Predictions of a model fitted to DFT for known or invented materials (not calculations).

Formula, Functional, Remark, ΔE_f [eV per atom]
amorphous Se0.88Sn0.12, ML-r2SCAN+rVV10, a learned potential made the glass, -0.03
amorphous B51H30N19 at 2.272 g/cm³, ML-r2SCAN+rVV10, a learned potential made the glass, -0.26
"amorphous silicon aluminum oxynitride (Al/(Si+Al) = 0.23, N/(N+O) = 0.48)", ML-r2SCAN+rVV10, a learned potential made the glass, -2.01
amorphous Hf0.88Si0.07La0.05O1.97, ML-r2SCAN+rVV10, a learned potential made the glass, -3.69
amorphous Ge55S7Te16Se22, ML-r2SCAN+rVV10, a learned potential made the glass, -0.02
amorphous Al0.68Sc0.16La0.09Mg0.07O1.47, ML-r2SCAN+rVV10, a learned potential made the glass, -3.36
amorphous In0.79Te0.21O1.6, ML-r2SCAN+rVV10, a learned potential made the glass, -1.70
amorphous Sn0.66In0.23Ga0.07Zn0.04O1.81, ML-r2SCAN+rVV10, a learned potential made the glass, -1.76
amorphous Ta90Hf6Ba4 oxide, ML-r2SCAN+rVV10, a learned potential made the glass, -3.09
amorphous Sn53Co47 oxide, ML-r2SCAN+rVV10, a learned potential made the glass, -1.73
"amorphous Si-C-B (21 at.% C and 12 at.% B, balance Si, density 2.176 g/cm³)", ML-r2SCAN+rVV10, a learned potential made the glass, 0.36
amorphous B52P25Si23 oxide, ML-r2SCAN+rVV10, a learned potential made the glass, -2.55
amorphous Si0.57B0.23Zn0.14Ca0.06O1.69, ML-r2SCAN+rVV10, a learned potential made the glass, -2.74
Fe0.69B0.15W0.12C0.04 glass, ML-r²SCAN, a learned potential made the glass, 0.15
"amorphous hafnium aluminum zirconium oxynitride (Al/(Hf+Al+Zr) = 0.35, Zr/(Hf+Al+Zr) = 0.27, N/(N+O) = 0.14)", ML-r2SCAN+rVV10, a learned potential made the glass, -3.24
amorphous S0.34Te0.3Ge0.24Si0.12, ML-r2SCAN+rVV10, a learned potential made the glass, -0.23